These calculated values have been blurred a little, so none is exact.

In approximate r2SCAN+rVV10 with HSE06 band edges, the conduction-band offset (NbFeSb minus ZrO2) associated with cubic ZrO2(110) covered by NbFeSb(110) is -0.43 eV.
As for AlGaAs2(100) [zincblende (110)] covered by MoO3(100), the conduction-band offset (MoO3 minus AlGaAs2) with approximate r2SCAN+rVV10 with HSE06 band edges comes out at -1.25 eV.
When ferroelectric orthorhombic HfO2(100) covered by Sr4As2O(001) is treated with approximate r2SCAN+rVV10 with HSE06 band edges, the conduction-band offset (Sr4As2O minus HfO2) is about -1.3 eV.
The approximate r2SCAN+rVV10 with HSE06 band edges data give the conduction-band offset (Si minus Mg2Ge) for Fd-3m Si(111) on Fm-3m Mg2Ge(111) as about 0.63 eV.
In the approximate r2SCAN+rVV10 with HSE06 band edges description of InGaZnO4(11-20) covered by ZnPdF6(01-12), the conduction-band offset (ZnPdF6 minus InGaZnO4) is -1.5 eV.
For BaAgP(10-10) covered by BaZrN2(001), the conduction-band offset (BaZrN2 minus BaAgP) expected from approximate r2SCAN+rVV10 with HSE06 band edges is 0.8 eV.
At the approximate r2SCAN+rVV10 with HSE06 band edges level, the conduction-band offset (K3AuO minus WO3) for Pm-3m K3AuO(100) on P4/nmm WO3(001) is 2.03 eV.
For GaP(110) covered by Y2O3(110), approximate r2SCAN+rVV10 with HSE06 band edges gives the conduction-band offset (Y2O3 minus GaP) as about -0.34 eV.
In the approximate r2SCAN+rVV10 with HSE06 band edges description of R-3c IrF3(01-12) on C2/c Ta2O5(100), the conduction-band offset (IrF3 minus Ta2O5) is 0.5 eV.
Question: For TiS2(0001) covered by MgGeAs2(001), what is the conduction-band offset (MgGeAs2 minus TiS2) in approximate r2SCAN+rVV10 with HSE06 band edges? Answer: -0.04 eV.
The approximate r2SCAN+rVV10 with HSE06 band edges number for the conduction-band offset (Sr3SiO5 minus CdZnTe2) of CdZnTe2(100) [zincblende (110)] covered by Sr3SiO5(101) is about 2.00 eV.
In the case of P4mm BaTiO3(100) on Fm-3m RbCl(100), the conduction-band offset (BaTiO3 minus RbCl) from approximate r2SCAN+rVV10 with HSE06 band edges is about -2.40 eV.
